Estimated by a model fitted to DFT

compound; functional; remark; result
I4/mmm CaO2(001) on Pmn21 Te2SO7(010); surrogate r²SCAN+rVV10; -; interface separation energy 0.22 J m-2
AuCu3-type TmIn3(111)/A15 Cr3Si(110); surrogate r²SCAN+rVV10; -; interface separation energy 3.26 J m-2
tetragonal WSi2(001)/hexagonal Ru(10-11); surrogate r²SCAN+rVV10; -; interface separation energy 5.05 J m-2
Pt(111) on Ni2Si(101); surrogate r²SCAN+rVV10; this method has passed no lab check, and failed one on pairs that react; work of interfacial separation per unit area 4.2 J m-2
Ga(010) on WO2(100) (tugarinovite structure); surrogate r²SCAN+rVV10; this method has passed no lab check, and failed one on pairs that react; work of interfacial separation per unit area 1.48 J m-2
L12 NbRh3(100)/B2 TiRe(111); surrogate r²SCAN+rVV10; -; interface separation energy 5.07 J m-2
cubic GaP(110)/rhombohedral LaAlO3(11-20); surrogate r²SCAN+rVV10; -; interface separation energy 1.31 J m-2
cubic NbO(100)/tetragonal TaO2(110); surrogate r²SCAN+rVV10; -; interface separation energy 2.52 J m-2
orthorhombic Ag3AsS4(010)/rhombohedral Bi2Te2Se(0001); surrogate r²SCAN+rVV10; -; interface separation energy 0.29 J m-2
cubic V3Si(111)/α2-Ti3Al(0001); surrogate r²SCAN+rVV10; -; interface separation energy 4 J m-2
cubic Fe3O4(100)/spinel Co3O4(100); surrogate r²SCAN+rVV10; this method failed a lab check: work of separation; interface separation energy 3.29 J m-2
R-3c Ni3C(10-14) on P4/mcc TaTe4(110); surrogate r²SCAN+rVV10; -; interface separation energy 2.11 J m-2